Q: What does ML-r²SCAN+rVV10 give for RbAgNpCl6 in P-31c, No. 163?
A: The VB1–VB2 splitting is 0.001 eV.

Task: estimate the ML-r²SCAN+rVV10 result for RaBa2Te3 in C2, No. 5.
Answer: VB1–VB2 splitting 0.003 eV

Q: What does ML-r2SCAN give for Ta2Ag2Sb3AsO14 in R3, No. 146?
A: The VB1–VB2 splitting is 0.042 eV.

Q: What does ML-r2SCAN give for AuAlWO6 in P222, No. 16?
A: The VB1–VB2 splitting is 0.002 eV.

Q: What does ML-r²SCAN+rVV10 give for HgBe3I4Br4 in Cc, No. 9?
A: The VB1–VB2 splitting is 0.008 eV.

Task: estimate the ML-r2SCAN result for LiAg3PbTiO6 in C2, No. 5.
Answer: VB1–VB2 splitting 0.063 eV

Task: estimate the ML-r2SCAN result for GdY2Ga2Si2O11 in P-1.
Answer: VB1–VB2 splitting 0.576 eV

Task: estimate the ML-r2SCAN result for Ba2Mg7F18 in P-1.
Answer: VB1–VB2 splitting 0.003 eV

Q: What does ML-r²SCAN+rVV10 give for C6H6KAgO7 in P-1, No. 2?
A: The VB1–VB2 splitting is 0.010 eV.

Task: estimate the ML-r²SCAN+rVV10 result for Ag8Al7SbO16 in P1.
Answer: VB1–VB2 splitting 0.774 eV

Q: What does ML-r2SCAN give for NbAlO4 in P21, No. 4?
A: The VB1–VB2 splitting is 0.043 eV.

Q: What does ML-r2SCAN give for K2LiAsO4 in C2/m, No. 12?
A: The VB1–VB2 splitting is 0.006 eV.

Q: What does ML-r²SCAN+rVV10 give for C14H13BrN2PdS in P-1?
A: The VB1–VB2 splitting is 0.073 eV.

Task: estimate the ML-r²SCAN+rVV10 result for Cs3Er2Br9 in R-3c, No. 167.
Answer: VB1–VB2 splitting 0.005 eV

Task: estimate the ML-r2SCAN result for Ag2Sc2HfTe6 in P-31m, No. 162.
Answer: VB1–VB2 splitting 0.000 eV

Q: What does ML-r2SCAN give for Cs3Cd2VS6 in C2/c, No. 15?
A: The VB1–VB2 splitting is 0.006 eV.